Surrogate-model predictions

compound & theory & remark & result \\
\hline
fcc Au(111)/hexagonal Na3P(10-10) junction & ML-predicted r2SCAN+rVV10 & this method failed a lab check: work of separation & work of interfacial separation 0.9 J/m² \\
Be(0001)/Ca-ended CaZrO3(010) (orthorhombic perovskite structure) & ML-predicted r2SCAN+rVV10 & this method failed a lab check: a work of adhesion's change between two substrates & work of separation (WoS) 1.3 J/m² \\
Ti(0001)/Si-ended La2SiO5(010) (X1 oxyorthosilicate structure) & ML-predicted r2SCAN+rVV10 & this method failed a lab check: a work of adhesion's change between two substrates & work of separation (WoS) 1.7 J/m² \\
oP10-CrB4(101)/hexagonal PbI2(0001) junction & ML-predicted r2SCAN+rVV10 & this method failed a lab check: work of separation & work of interfacial separation 0.4 J/m² \\
Pa-3 PdAs2(100) on I-42d CdSiAs2(101) & ML-predicted r2SCAN+rVV10 & this method failed a lab check: work of separation & work of interfacial separation 0.7 J/m² \\
α-MoB(001)/hexagonal K3Sb(10-11) junction & ML-predicted r2SCAN+rVV10 & this method failed a lab check: work of separation & work of interfacial separation 0.9 J/m² \\
rhombohedral KSmS2(10-11)/tetragonal ZnGeP2(110) junction & ML-predicted r2SCAN+rVV10 & - & work of interfacial separation 0.5 J/m² \\
rhombohedral Ti5Al2C3(0001)/cubic InP(111)A junction & ML-predicted r2SCAN+rVV10 & this method failed a lab check: work of separation & work of interfacial separation 3.3 J/m² \\
rhombohedral KLaO2(0001)/trigonal SrMg2As2(0001) junction & ML-predicted r2SCAN+rVV10 & - & work of interfacial separation 0.3 J/m² \\
P42/nmc ZrO2(101) on P-3m1 Pr2O2Se(0001) & ML-predicted r2SCAN+rVV10 & - & work of interfacial separation 1.6 J/m² \\
cubic Li3Sb(111)/rhombohedral RbLuSe2(10-14) junction & ML-predicted r2SCAN+rVV10 & - & work of interfacial separation 0.6 J/m² \\